Estimates, from a fitted model

# ML-estimated Debye temperature [K]; ML-estimated incompressibility [GPa]; ML-estimated heat of formation [eV/atom]; ML-estimated volume per atom [Å³/atom]
HoLaTi | 184, 43.7, -0.04, 28
Ru$_7$P$_3$ | 353, 257, -0.42, 13.2
YRe$_2$GeC | 303, 181, -0.39, 15.8
Mg$_2$Sn$_{0.5}$Pb$_{0.5}$ | 300, 41.8, -0.22, 26
NiPb (space group Pnma) | 206, 94, -0.03, 18.3
K$_2$Pd$_3$O$_4$ | 254, 51, -1.02, 16.5
orthorhombic MgSb (space group Pbca) | 248, 42.0, -0.37, 27
GdFe$_4$As$_{12}$ | 409, 123, -0.38, 16.8